These calculated values have been blurred a little, so none is exact

approximate HSE06 gives Sn substituting for In neighboring a H interstitial in zinc blende indium(III) phosphide (F-43m, no. 216) a transition level above valence band (+2/0) of 0.4 eV.